Approximate values from a learned model for materials that may not exist (not simulated directly).

monoclinic KNa3Co2P8O24 (space group #8)
functional: ML-r²SCAN
remark: without LO-TO splitting
maximum zone-center phonon frequency (no LO-TO splitting): 1320 1/cm

tetragonal VO(PO4) (vanadyl phosphate) (space group #85)
functional: ML-r2SCAN and r2SCAN+rVV10
εs: 11.8

monoclinic Ca2AgI5 (space group #12)
functional: ML-r²SCAN
formation enthalpy: -1.44 eV/atom

tetragonal LaBiCu2O2Se2 (space group #99), zirconium dopant on a lanthanum site
functional: ML-DD-RSH-CAM
remark: further charges may be stable
donor level (1+/0) above Ev: 1.26 eV

In(101) deposited on BaWO4(101)
functional: ML-r2SCAN+rVV10 with HSE06 band edges
Schottky barrier Φn: 2.24 eV

hexagonal ThMn3Ga2 (space group #191)
functional: ML-r²SCAN
predicted Eg: 0.00 eV

trigonal LiTlHfCl6 (space group #163)
functional: ML-r2SCAN+rVV10
effective mass (holes): 0.88 mₑ

orthorhombic SrMg14CaO16 (space group #47)
functional: ML-r2SCAN+U
shear modulus μ: 107 GPa